Estimates, from a fitted model

For each compound: ML-estimated bandgap [eV]; ML-estimated Debye θ [kelvins]
BiAu2.99Cu0.01O6 (space group C2/m, #12) = 1.47 245
ferric selenide = 0.76 214
RbBi0.26Sm0.74Se2 = 1.74 192
Ag2In2SiO6 = 2.80 324
Sn0.99B0.01O2 = 3.82 554
Ta0.68Hf0.32P0.5O1.5 = 1.09 396
Mg0.41Zn0.59SiP2 = 2.14 456
Ti2BeSO4 = 1.87 579
HfS1.74Te0.26 = 1.08 220
P3Ru = 0.75 571
Ga1.98Cu0.02O3 = 4.81 562
Zn3Sb4S9 = 1.86 222
ScGeN2 = 2.34 578
Yb2Si1.97Ge0.03O7 = 4.18 479
Rb2KGaF6 (space group Fm-3m, #225) = 8.75 292
KNa5Se3 = 2.23 258
Bi0.94Sb1.06Te3 = 0.16 163
Sn0.01SPb0.99 = 0.38 190
Mn0.9Co0.1O = 3.56 490
Sr2Fe0.25Al0.75PO6 = 3.09 501
ZnSb1.8In0.2MoO7 = 3.27 284
Mg0.1Ga1.9O3 = 5.08 560
Cu6PSe5Br = 1.68 224
Cr0.95In0.05PSe4 = 1.04 204